Surrogate-model predictions

hafnium orthosilicate (HfSiO4) (space group I41/amd), Ge(Hf)-C(O)
functional: ML-HSE
complex binding energy ((C(O)–Ge(Hf))⁶⁺ formed from C(O)⁶⁺ + Ge(Hf)⁰, positive = bound): 0.92 eV